Ti₇CeO₁₆ in P2₁/m, #11
functional: ML-r2SCAN, with PBEsol+U's ε∞
static k value: 49.5

Sc₄Si₂N in Pbam, #55
functional: ML-r2SCAN
rigidity modulus: 68 GPa